# A fitted model's guesses for known or invented materials

Formula & Space group & Method & Remark & Result \\
\hline
triclinic PuNbTl$_3$Te$_4$IrS$_2$ (010) & P$\bar{1}$ & ML-r2SCAN+rVV10 & - & VBM depth below vacuum 4.4 eV \\
Na (110)/β-gallia-structured Ga$_2$O$_3$ (010) & - & ML-r2SCAN+rVV10 & this method failed a lab check & work of separation 1.6 J/m^2 \\